Learned estimates of DFT results.

| compound | space group | method | result |
|---|---|---|---|
| Sc2Te2Se | R-3m | ML-r²SCAN+rVV10 shifted to the HSE06 gap | real part of the refractive index for E ∥ c at 589 nm 3.63 |
| Na2Mg2CdPb2F12 | P-1 | ML-DFT-r2SCAN | estimated minimum direct band gap with spin-orbit coupling 4.95 eV |
| Zr2Pd4YTi | P-3m1 | ML-DFT-r2SCAN | volume 18.9 Å³/atom |
| Zr6MnAu6 | R-3m | ML-DFT-r2SCAN | √⟨v_F²⟩ 2.71 ×10⁵ m/s |
| GdGe15Te31I | P1 | ML-r²SCAN+rVV10 | cohesive energy 3.10 eV/atom |
| LiGa4VO8 | C2/m | ML-r²SCAN+U shifted to the HSE06 gap | real part of the refractive index for E ∥ c at 589 nm 1.91 |
| Ce4Al23Rh3N6 | P3m1 | ML-DFT-r2SCAN | cohesive energy 4.90 eV/atom |
| AlNi3Ag4MoAs7 | P1 | ML-r²SCAN+rVV10 | saturation magnetization 0.014 T |
| Ca2CoNbO6 | P3m1 | ML-r²SCAN+U | transverse elastic wave velocity vt 4.41 km/s |
| BaV2N4 | Cc | ML-r²SCAN shifted to the HSE06 gap | zero-frequency electronic birefringence Δn(0) 0.189 |
| Ag(001) on a quartz-structured GeO2(0001) substrate | - | ML-r²SCAN+rVV10 | interlayer distance at the interface 2.83 Å |
| indium oxychloride | R-3m | ML-r²SCAN+rVV10 | maximum phonon frequency 580 cm⁻¹ |